Within ML-r2SCAN with HSE06 band edges, a S vacancy defect in Sr2Sn2O2SeS (P3m1, no. 156) (remark: further charges may be stable) is found to have a trap level Et − Ev (0/−) of 1.8 eV. C on Sb's site in GeSb2Te4 (R3m) was studied in ML-r2SCAN+rVV10 with HSE06 band edges (remark: further charges may be stable), where its trap level Et − Ev (0/−) equals 0.0 eV. Within ML-HSE, a Sb atom occupying a Sn lattice site in MgSnAs2 (I-42d, no. 122) (remark: further charges may be stable) is found to have a trap level Et − Ev (0/−) of 1.5 eV. Within ML-DD-RSH-CAM, a Rb vacancy defect in Rb3Y2ScSe3S3 (Cm, no. 8) (remark: further charges may be stable) is found to have a trap level Et − Ev (0/−) of 0.3 eV. A Ni atom occupying an Ag lattice site in Ag2GeTe2S (Cmc21, no. 36) was studied in ML-HSE (remark: further charges may be stable), where its trap level Et − Ev (0/−) equals 0.7 eV. Within ML-HSE, a K atom occupying a Ba lattice site in BaZn2(PO4)2 (P21/c, no. 14) (remark: further charges may be stable) is found to have a trap level Et − Ev (0/−) of 0.6 eV. Zn on the S site in CaZn3S4 (P-43m, no. 215) was studied in ML-HSE (remark: further charges may be stable), where its trap level Et − Ev (0/−) equals 2.9 eV. O on the H site in Fe2As7H13C7BrO2 (P-1, no. 2) was studied in ML-DD-RSH-CAM (remark: further charges may be stable), where its trap level Et − Ev (0/−) equals 2.5 eV. Within ML-r2SCAN with HSE06 band edges, a H vacancy defect in KSH (Pnma, no. 62) (remark: further charges may be stable) is found to have a trap level Et − Ev (0/−) of 2.3 eV. Within ML-HSE, a La atom occupying a Sr lattice site in SrAu2SnSe4 (I222, no. 23) (remark: further charges may be stable) is found to have a trap level Et − Ev (0/−) of 1.1 eV. Within ML-HSE, Zn on Bi's site in DyPdBi (F-43m) (remark: further charges may be stable; 4f levels left out) is found to have a trap level Et − Ev (0/−) of 0.0 eV. Within ML-HSE, a Gd atom occupying a Cu lattice site in Cu2P2O7 (Fd-3m, no. 227) (remark: further charges may be stable; 4f levels left out) is found to have a trap level Et − Ev (0/−) of 3.1 eV. A Ga atom occupying a Zn lattice site in Zn8TeSe7 (F-43m, no. 216) was studied in ML-HSE (remark: further charges may be stable), where its trap level Et − Ev (0/−) equals 2.3 eV. Within ML-r2SCAN+rVV10 with HSE06 band edges, a Sb vacancy defect in BiSbTe2Se (P-1, no. 2) (remark: further charges may be stable) is found to have a trap level Et − Ev (0/−) of 0.1 eV. Within ML-r2SCAN+rVV10 with HSE06 band edges, a Rh atom occupying a Mg lattice site in MgZnSe2 (I-42d, no. 122) (remark: further charges may be stable) is found to have a trap level Et − Ev (0/−) of 2.2 eV. Within ML-HSE, a C atom occupying an As lattice site in CsCa3SiAs (P-421m, no. 113) (remark: further charges may be stable) is found to have a trap level Et − Ev (0/−) of 1.0 eV.